tetragonal MnFe2As2Pt6 (space group P42/mnm) was studied in ML-r²SCAN, where its R(650 nm) equals 60.2 %.

Within ML-r²SCAN, Ti2V2Ir (space group I4/mmm) is found to have a R(650 nm) of 59.5 %.

Within ML-r²SCAN, hexagonal Sc2CAs (space group P63/mmc) is found to have a R(650 nm) of 49.9 %.

Within ML-r²SCAN, trigonal Hf4I2CTe (space group P-3m1) is found to have a R(650 nm) of 46.0 %.

Within ML-r²SCAN, Zr2PdAs2 (space group P63/mmc) is found to have a R(650 nm) of 51.8 %.

Mg4AsS2Se (space group P2/m) was studied in ML-r²SCAN+rVV10, where its R(650 nm) equals 16.3 %.

Within ML-r²SCAN, CaMgCuSi2 (space group I-4m2) is found to have a R(650 nm) of 43.3 %.

Within ML-r²SCAN, tetragonal PtMgSr (space group P4/nmm) is found to have a R(650 nm) of 65.4 %.

orthorhombic Bi2Ga5Ca (space group Immm) was studied in ML-r²SCAN, where its R(650 nm) equals 72.0 %.

Within ML-r²SCAN, orthorhombic CuAg3La4 (space group Pmm2) is found to have a R(650 nm) of 64.0 %.

hexagonal Pb2FeHf6 (space group P-62m) was studied in ML-r²SCAN, where its R(650 nm) equals 51.3 %.

YFe12Cu2Sn6Bi (space group R3m) was studied in ML-r²SCAN, where its R(650 nm) equals 54.8 %.

trigonal Zr8Sb2C3N3 (space group P-3m1) was studied in ML-r²SCAN, where its R(650 nm) equals 63.6 %.

tetragonal Al4PtNi15 (space group P4/mmm) was studied in ML-r²SCAN, where its R(650 nm) equals 67.0 %.

Within ML-r²SCAN, ScZr5In4 (space group P4/mmm) is found to have a R(650 nm) of 49.6 %.

SrCaZnGe (space group F-43m) was studied in ML-r²SCAN, where its R(650 nm) equals 58.1 %.